Estimates for ideal, clean interfaces

Task: estimate the ML-estimated r²SCAN+rVV10 result for cubic NdB6(111)/cubic LiCl(100) (remark: this method failed a lab check: work of separation).
Answer: ideal work of separation (W_sep) 0.36 J/m²